A Mo-on-As substitution in orthorhombic As2O5 was studied in ML-HSE06 (remark: further charges may be stable), where its donor level (0/+) above Ev equals 2.6 eV.
Within ML-r²SCAN+U, a neutral La monovacancy in lanthanum copper oxide (LaCu3O6) (R-3, #148) (La-rich) is found to have a formation enthalpy of 12.6 eV.
Fe(110) on Ta2O5(111) (B-type pentoxide structure) was studied in ML-r²SCAN+rVV10 with HSE06 band edges, where its n-type SBH equals 0.9 eV.
yttrium lanthanum oxide (YLaO3) (P63cm, #185) was studied in ML-r2SCAN, where its electronic contribution to the dielectric constant equals 3.9.
a film of tetragonal CrO2(100) on trigonal SiO2(10-10) was studied in ML-r²SCAN+rVV10 with HSE06 band edges (remark: this method failed a lab check), where its n-type SBH equals 4.7 eV.
Within ML-r²SCAN+rVV10 with HSE06 band edges, a Ga(010) contact to 1L α-In2Se3 (tetrahedral In down) (remark: this method failed a lab check) is found to have an n-type SBH of 0.3 eV.
Within ML-r²SCAN+rVV10, Al6Ga2TcMo3I24 (P-1, #2) is found to have a conduction-band effective mass of 10 m0.
a Sm/c-BN(001) stack was studied in ML-r²SCAN with HSE06 band edges (remark: this method failed a lab check; 4f levels left out), where its n-type SBH equals 3.5 eV.
Pm-3m LaSn3(110) on P4/nmm AgLaOS(001) was studied in ML-r²SCAN+rVV10 with HSE06 band edges (remark: this method failed a lab check), where its n-type SBH equals 0.9 eV.
Within ML-r²SCAN+rVV10, glassy B0.69Si0.21Zr0.1O1.655 (remark: a learned potential made the glass) is found to have an elastic modulus of 38 GPa.
Within ML-r²SCAN+rVV10, glassy Hf0.91Ca0.05Zr0.04O1.95 (remark: a learned potential made the glass) is found to have an energy of formation from the elements of -3.7 eV atom⁻¹.
monolayer PdSe2 on TiN(100) was studied in ML-r²SCAN+rVV10, where its unrelaxed separation energy per unit area equals 1.4 J m-2.
monolayer WSSe (Se side down) on Rh(100) was studied in ML-r²SCAN+rVV10 with HSE06 band edges (remark: this method failed a lab check), where its n-type SBH equals 1.1 eV.
Within ML-r2SCAN, BaPbSi2S6 (Cmcm, #63) is found to have a static dielectric constant ε0 of 16.
Within ML-r2SCAN, amorphous La47S44Sr9 oxide (remark: a learned potential made the glass) is found to have a form. energy of -3.0 eV atom⁻¹.
a film of Pt3Sn(111) on ThO2(111) (fluorite type) was studied in ML-r²SCAN+rVV10 with HSE06 band edges, where its n-type SBH equals 3.1 eV.
A P interstitial in zinc tin phosphide (ZnSnP2) (I-42d, #122) was studied in ML-r²SCAN with HSE06 band edges (remark: further charges may be stable), where its donor level (0/+) above Ev equals 0.8 eV.
a Hf2Cu/AlN(000-1) stack was studied in ML-r²SCAN with HSE06 band edges (remark: this method failed a lab check), where its n-type SBH equals 1.2 eV.
Within ML-r²SCAN+rVV10, Ge2CuSb (Fm-3m) is found to have an E_f of 0.3 eV atom⁻¹.
Within ML-r²SCAN+rVV10, a Ru(0001) contact to 1L PtS2 is found to have an unrelaxed separation energy per unit area of 2.0 J m-2.
Within ML-r²SCAN with HSE06 band edges, a Si-on-Mg antisite defect in Li2MgSiTe4 (Pc, #7) (remark: further charges may be stable) is found to have a donor level (0/+) above Ev of 1.0 eV.
Within ML-r²SCAN+D3, glassy Ge21S26Si53 (remark: a learned potential made the glass) is found to have a predicted band gap Eg excluding band-tail states of 1.6 eV.
nickel in molybdenum at 700 K was studied in ML-r2SCAN, where its segregation free energy at grain boundaries (ΔF_seg) equals -1.2 eV.
Within ML-HSE06 + SOC, In0.625Ga0.375As0.5625P0.4375/In0.5Al0.5As0.375P0.625 on Ge(110) (remark: this method failed a lab check) is found to have a valence band discontinuity ΔEv (positive if higher in In0.625Ga0.375As0.5625P0.4375) of 0.5 eV.